compound	functional	remark	threshold shift [V]
amorphous SiO2/HfO2 with an oxide layer of 75% Be and 25% Lu	ML-DFT-r2SCAN	a learned potential made the glass; this method failed a lab check; the HfO2 is largely crystalline	-0.034
amorphous SiO₂–HfO₂ dielectric stack incorporating a layer of Tb–Rb–O with cation fractions of 50% Tb and 50% Rb	ML-DFT-r2SCAN	a learned potential made the glass; this method failed a lab check; the HfO2 is largely crystalline	-1.206
amorphous SiO₂–HfO₂ dielectric stack incorporating a layer of Sc–W–O with cation fractions of 50% Sc and 50% W	ML-DFT-r2SCAN	a learned potential made the glass; this method failed a lab check; the HfO2 is largely crystalline	-0.140
amorphous SiO2/HfO2 with an oxide layer of 75% Ho and 25% Cs	ML-DFT-r2SCAN	a learned potential made the glass; this method failed a lab check; the HfO2 is largely crystalline	-0.700
amorphous SiO₂–HfO₂ dielectric stack incorporating a layer of Nd–Sr–O with cation fractions of 50% Nd and 50% Sr	ML-DFT-r2SCAN	a learned potential made the glass; this method failed a lab check; the HfO2 is largely crystalline	-0.931
amorphous SiO₂–HfO₂ dielectric stack incorporating a layer of Ti–Y–O with cation fractions of 75% Ti and 25% Y	ML-DFT-r2SCAN	a learned potential made the glass; this method failed a lab check; the HfO2 is largely crystalline	-0.119
amorphous SiO2/HfO2 with an oxide layer of P, at 10.9×10¹⁴ cations/cm²	ML-DFT-r2SCAN	a learned potential made the glass; this method failed a lab check; the HfO2 is largely crystalline	-0.478
amorphous SiO₂–HfO₂ dielectric stack incorporating a layer of Yb–Al–O with cation fractions of 75% Yb and 25% Al	ML-DFT-r2SCAN	a learned potential made the glass; this method failed a lab check; the HfO2 is largely crystalline	-0.186
a-SiO₂/molybdenum oxide/a-HfO₂ heterostructure with an interlayer cation sheet density of 10.9×10¹⁴ cm⁻²	ML-DFT-r2SCAN	a learned potential made the glass; this method failed a lab check; the HfO2 is largely crystalline	-0.245
amorphous SiO₂–HfO₂ dielectric stack incorporating a layer of Tc–Ta–O with cation fractions of 50% Tc and 50% Ta	ML-DFT-r2SCAN	a learned potential made the glass; this method failed a lab check; the HfO2 is largely crystalline	-0.250
amorphous SiO2/HfO2 with an oxide layer of 75% Ta and 25% La	ML-DFT-r2SCAN	a learned potential made the glass; this method failed a lab check; the HfO2 is largely crystalline	-0.264
amorphous SiO₂–HfO₂ dielectric stack incorporating a layer of Gd–Ce–O with cation fractions of 75% Gd and 25% Ce	ML-DFT-r2SCAN	a learned potential made the glass; this method failed a lab check; the HfO2 is largely crystalline	-0.478
a-SiO₂/(Pa,Tm)O_x/a-HfO₂ (interlayer with Pa:Tm = 50:50 and 10.9×10¹⁴ cations cm⁻²)	ML-DFT-r2SCAN	a learned potential made the glass; this method failed a lab check; the HfO2 is largely crystalline	-0.101
amorphous SiO2/HfO2 with an oxide layer of 50% Ba and 50% Th	ML-DFT-r2SCAN	a learned potential made the glass; this method failed a lab check; the HfO2 is largely crystalline	-0.938
amorphous SiO₂–HfO₂ dielectric stack incorporating a layer of Ca–Zr–O with cation fractions of 50% Ca and 50% Zr	ML-DFT-r2SCAN	a learned potential made the glass; this method failed a lab check; the HfO2 is largely crystalline	-0.494
amorphous SiO2/HfO2 with an oxide layer of 50% Sn and 50% In	ML-DFT-r2SCAN	a learned potential made the glass; this method failed a lab check; the HfO2 is largely crystalline	-0.082